{"compound": "yttrium nickel telluride YNi₂Te₃", "space_group": "Cm, No. 8", "method": "ML-r2SCAN meta-GGA", "estimated band gap [eV]": 0.00}
{"compound": "tantalum platinum telluride TaPtTe₃", "space_group": "R-3m, No. 166", "system": "(01-18) face", "method": "ML-r2SCAN meta-GGA", "adsorption energy of CO by r2SCAN [eV]": -0.81}